Estimated by a model fitted to DFT

Task: estimate the ML-predicted r2SCAN+rVV10 result for Na(100)/BaS(100) (remark: this method failed a lab check: work of separation).
Answer: interfacial work of separation 0.3 J m-2

Task: estimate the ML-predicted r2SCAN+rVV10 result for I4/mcm Ir3Si(101) on R-3c RhF3(01-12) (remark: this method failed a lab check: work of separation).
Answer: interfacial work of separation 1.6 J m-2

Task: estimate the ML-predicted r2SCAN+rVV10 result for V(111)/ZrSi₂(021).
Answer: interfacial work of separation 4.5 J m-2

Task: estimate the ML-predicted r2SCAN+rVV10 result for P6/mmm YGa2(11-20) on Fm-3m YH2(111).
Answer: interfacial work of separation 1.7 J m-2

Q: What does ML-predicted r2SCAN+rVV10 give for RuAl(111)/Y₂C(0001)?
A: The interfacial work of separation is 3.5 J m-2.

Task: estimate the ML-predicted r2SCAN+rVV10 result for Fm-3m Cu(111) on P-421m BaSe3(101) (remark: this method failed a lab check: work of separation).
Answer: interfacial work of separation 1.1 J m-2

Q: What does ML-predicted r2SCAN+rVV10 give for Im-3m K(110) on Fm-3m MgSe(100) (remark: this method failed a lab check: work of separation)?
A: The interfacial work of separation is 0.5 J m-2.

Task: estimate the ML-predicted r2SCAN+rVV10 result for WN(101̄0)/Sb(0001).
Answer: interfacial work of separation 0.5 J m-2

Task: estimate the ML-predicted r2SCAN+rVV10 result for R-3m Pt3Te4(0001) on R-3m Th3N4(0001) (remark: this method failed a lab check: work of separation).
Answer: interfacial work of separation 0.8 J m-2

Task: estimate the ML-predicted r2SCAN+rVV10 result for YH₂(110)/HfW₂(111).
Answer: interfacial work of separation 2.4 J m-2

Task: estimate the ML-predicted r2SCAN+rVV10 result for Ir₃Ge₇(100)/TmOI(001) (remark: this method failed a lab check: work of separation).
Answer: interfacial work of separation 0.4 J m-2

Q: What does ML-predicted r2SCAN+rVV10 give for TaC(100)/NaTmS₂(101̄4) (remark: this method failed a lab check: work of separation)?
A: The interfacial work of separation is 0.8 J m-2.

Q: What does ML-predicted r2SCAN+rVV10 give for Fm-3m Pd(111) on Pm-3m LaAlO3(110) (remark: this method failed a lab check: work of separation)?
A: The interfacial work of separation is 1.5 J m-2.

Task: estimate the ML-predicted r2SCAN+rVV10 result for PbS(111)/RbSmS₂(0001).
Answer: interfacial work of separation 0.8 J m-2

Q: What does ML-predicted r2SCAN+rVV10 give for Ba₃SnO(111)/Ta₂Ni(211)?
A: The interfacial work of separation is 2.3 J m-2.

Q: What does ML-predicted r2SCAN+rVV10 give for I4/m Hf5Te4(110) on P4/mmm MnIr(110)?
A: The interfacial work of separation is 2.5 J m-2.